Estimated by a model fitted to DFT

The La-Ca pair (La_Hf–Ca_Hf) in ordered Hf0.5Zr0.5O2 [Pc, monoclinic] (an ordered alloy) was studied in ML-estimated HSE06 (remark: shallow levels aren't counted), where its transition level above valence band (+2/+1) equals 0.33 eV.
The P-Ni pair (P_Hf–Ni_Hf) in monoclinic HfO2 [P2_1/c, monoclinic] was studied in ML-predicted HSE06 (remark: shallow levels aren't counted), where its transition level above valence band (-3/-4) equals 5.21 eV.
B on Ga's site next to Ge on Ga's site in β-Ga2O3 [C2/m] was studied in ML-predicted HSE06 (remark: shallow levels aren't counted), where its transition level above valence band (+2/+1) equals 0.29 eV.
La on C's site next to Si on C's site in C [Fd-3m] was studied in ML-predicted HSE06 (remark: shallow levels aren't counted), where its transition level above valence band (+1/0) equals 2.96 eV.
Within ML-HSE06, the Hf-Ag pair (Hf_Al–Ag_Al) in α-Al2O3 [R-3c, rhombohedral] (remark: shallow levels aren't counted) is found to have a transition level above valence band (0/-1) of 1.75 eV.
The Na-Y pair (Na_i–Y_Al) in 2H-AlN was studied in surrogate HSE06 (remark: shallow levels aren't counted), where its transition level above valence band (+1/-1) equals 5.27 eV.
Within ML-HSE06, the F-B pair (F_Si–B_Si) in 4H-SiC [P6_3mc, hexagonal] (remark: shallow levels aren't counted) is found to have a transition level above valence band (0/-1) of 2.32 eV.
Within ML-HSE06, the O-La pair (O_N–La_B) in zinc-blende BN (remark: shallow levels aren't counted) is found to have a transition level above valence band (+1/0) of 4.83 eV.
The Se-F pair (Se_S–F_S) in molybdenite (MoS2) [P6_3/mmc, hexagonal] was studied in ML-HSE06 (remark: shallow levels aren't counted), where its transition level above valence band (0/-1) equals 1.31 eV.
Within ML-predicted HSE06, interstitial Be next to interstitial vanadium (V, which isn't a vacancy) in alpha-quartz SiO2 [P3221] (remark: shallow levels aren't counted) is found to have a transition level above valence band (+1/0) of 6.3 eV.